These calculated values have been blurred a little, so none is exact

{"formula": "polar orthorhombic HfO2", "case": "substitutional Zr on the Hf sublattice beside Ti on the Hf site", "xc": "approximate HSE06", "binding energy for Ti_Hf(+1) + Zr_Hf(0) → Ti_Hf–Zr_Hf(+1) [eV]": -0.14}
{"formula": "4H-SiC", "case": "B_C-V_Si pair", "xc": "approximate HSE06", "remark": "B_C–v_Si(0) can rearrange into a lower defect; B_C–v_Si can rearrange into a lower defect; v_Si can rearrange into a lower defect", "neutral-state association energy [eV]": 2.14}